Values estimated by a neural network

At the ML-GW (G₀W₀@r2SCAN) level, ScY3O6 in #148 shows a predicted bandgap energy of 6.9 eV. At the ML-HSE level, Ni3Cs8O8 in #12 shows a predicted bandgap energy of 2.6 eV. At the ML-HSEsol level, RbPaSe3 in Pm-3m shows a predicted bandgap energy of 1.5 eV. At the ML-HSE level, TiTl2Cl2F4 in #12 shows a predicted bandgap energy of 3.9 eV.